Neural-network predictions for materials that may not exist.

La42Co7PdRh7 in Cm by ML-DFT-r2SCAN → mean sound speed 1.5 km/s
Cd2FeV3O11 in P-1 by ML-r2SCAN+U → minimal lattice thermal conductivity (k_min) 1.2 W/m-K
CoNiO10Se3 in C2, no. 5 by ML-r2SCAN+rVV10 and r2SCAN → strongest infrared line wavenumber 769 1/cm
C7H10OS4Sn in P-1, no. 2 by ML-r2SCAN+rVV10 → predicted smallest valence-to-conduction band separation at the same k-point 2.4 eV